# A fitted model's guesses for known or invented materials (not simulated directly)

[ML-r²SCAN] Ca5In4 (space group C2/m, no. 12): formation energy = -0.51 eV atom⁻¹
[ML-r²SCAN+rVV10 with HSE06 band edges] Fm-3m Ag(111) on Pna21 MgSiN2(100) (remark: this method failed a lab check): n-type Schottky barrier = 3.30 eV
[ML-HSE06 + SOC] Ge/Al0.4375Ga0.5625As0.5P0.5 heterojunction on a (001) AlP substrate (remark: this method failed a lab check): band offset VBM(Ge) − VBM(Al0.4375Ga0.5625As0.5P0.5) = 1.24 eV
[ML-r²SCAN] MnPt2Zn (space group Pmmm, no. 47): formation energy = -0.67 eV atom⁻¹
[ML-r²SCAN] Mn21Ga7SiNi28Ru3 (space group R-3m): Drude plasma frequency = 3.78 eV
[ML-r²SCAN] amorphous Zr52Si32Ti16 (remark: a learned potential made the glass; the modulus is about 15% above a fully relaxed glass's): elastic modulus = 127 GPa
[ML-r²SCAN] Al3Zn3GePdPt8 (space group P21, no. 4), neutral Pt monovacancy, Pt-rich: ΔEf = 1.11 eV
[ML-r²SCAN+rVV10] amorphous Si83Ti14Co3 oxide (remark: a learned potential made the glass): ΔEf = -2.98 eV atom⁻¹